1. (0001) rhombohedral MgPtS3 surface (#148): ML-r2SCAN meta-GGA ionization energy 6.62 eV